{"compound": "triclinic Bi3B4Br5", "space_group": "P1, #1", "system": "(0 1 0) slab, from the bulk band edges", "method": "ML-r²SCAN+rVV10", "ionization potential (IP) [eV]": 5.67}
{"compound": "β-(Al0.125Ga0.875)2O3/β-Al1.25In0.25Ga0.5O3 heterostructure (substrate: β-Al0.5Ga1.5O3(010))", "method": "an ML model of a dielectric-dependent hybrid + spin-orbit coupling", "remark": "this method failed a lab check", "valence band step from β-Al1.25In0.25Ga0.5O3 to β-Al0.25Ga1.75O3 [eV]": 0.17}
{"compound": "orthorhombic BiSnTi14La4Te9", "space_group": "Cmcm, #63", "method": "ML-PBEsol + spin-orbit coupling", "intrinsic resistivity at 300 K [uOhm cm]": 118}
{"compound": "a-Ta2O5-HfO2 (molar ratio 51.5:48.5)", "method": "ML-r²SCAN+rVV10", "remark": "a learned potential made the glass", "formation energy per atom (E_form) [eV/atom]": -3.23}
{"compound": "orthorhombic GaCa", "space_group": "Cmcm, #63", "system": "(1 3 0) slab", "method": "ML-RPBE", "RPBE-calculated adsorption energy E_ads for OH [eV]": -1.69}
{"compound": "EuLu4Ge4", "space_group": "Pnma", "system": "(121) surface", "method": "ML-r²SCAN", "surface energy σ [J/m^2]": 1.23}
{"compound": "CaTi0.75Ge0.25O3/KSbO3 on SrHfO3(001)", "method": "an ML model of a dielectric-dependent hybrid + spin-orbit coupling", "remark": "this method failed a lab check", "conduction band step from CaTi0.75Ge0.25O3 to KSbO3 [eV]": -2.59}
{"compound": "amorphous Co86Y9Mg5", "method": "ML-r²SCAN", "remark": "a learned potential made the glass", "formation energy per atom (E_form) [eV/atom]": 0.05}
{"compound": "KNbO3/K0.5Ag0.5TaO3 heterostructure (substrate: BiAl0.75Sc0.25O3(001))", "method": "an ML model of a dielectric-dependent hybrid + spin-orbit coupling", "remark": "this method failed a lab check", "conduction band step from KNbO3 to K0.5Ag0.5TaO3 [eV]": 0.80}
{"compound": "Zn2GeSiN4", "space_group": "I-4", "system": "C on N's site", "method": "ML-HSE", "remark": "further charges may be stable", "(0/-) acceptor level above the valence band [eV]": 1.65}
{"compound": "tetragonal Fe2Cu2Ca3O5S2", "space_group": "I4/mmm, #139", "system": "(1 0 1) slab, from the bulk band edges", "method": "ML-r²SCAN", "ionization potential (IP) [eV]": 3.90}
{"compound": "Fm-3m GeTe(110) on Pnma LaInO3(110)", "method": "ML-r²SCAN+rVV10 with HSE06 band edges", "valence band step from LaInO3 to GeTe [eV]": 3.28}